LaAl₄FeCu₃ (R3m) | ML-r²SCAN | ρ(300 K): 38.6 μΩ-cm
Na5Sr2N (R-3m) | ML-r²SCAN | ρ(300 K): 6.4 μΩ-cm
HfCu₆Zn₅ (C2/m) | ML-r²SCAN | ρ(300 K): 19.1 μΩ-cm
Nb₃AuC₂ (P6₃/mmc) | ML-r²SCAN | ρ(300 K): 47 μΩ-cm